- orthorhombic MgSiN2 (120)/orthorhombic FeSe2 (001) junction: ML-r2SCAN+rVV10 with HSE06 band edges VBO (MgSiN2 − FeSe2) -1.36 eV
- Zr2Cu on AlN(0001): ML-r2SCAN meta-GGA specific interface energy γi 1.47 J/m²
- amorphous Ge43Sb11S46: ML-r2SCAN+D3 (remark: a learned potential made the glass) predicted gap without tail states 1.46 eV
- CsCuS2O8 (P-1): ML-r2SCAN meta-GGA (remark: without LO-TO splitting) top zone-centre optical mode 1248 cm⁻¹
- amorphous W57Zn30Al13: ML-r2SCAN meta-GGA (remark: a learned potential made the glass) mass density ρm 13.83 g/cm³
- In0.3125Ga0.6875As/ZnS0.5625Te0.4375 interface, (001) orientation, at the in-plane lattice constant of GaAs: ML-HSE06 + SOC (remark: this method failed a lab check) CBO (ZnS0.5625Te0.4375 − In0.3125Ga0.6875As) 0.73 eV
- cubic ZnS (100) covered by cubic Mo (111): ML-r2SCAN+rVV10 with HSE06 band edges (remark: this method failed a lab check) n-type barrier height 1.54 eV
- MoNbC (Fdd2), (1 2 0) face: ML-r2SCAN meta-GGA work function 3.87 eV
- Ga2MnCr3 (P4mm): ML-r2SCAN meta-GGA predicted bandgap 0.00 eV
- c-BN (001) covered by TiSb: ML-r2SCAN with HSE06 band edges (remark: this method failed a lab check) n-type barrier height 2.97 eV
- LiSb3O8 (P2_1/c), (0 1 0) face, from the bulk band edges: ML-r2SCAN meta-GGA ionization potential 8.53 eV
- La2LiN2 (P-3m1): ML-r2SCAN meta-GGA E_form -1.17 eV/atom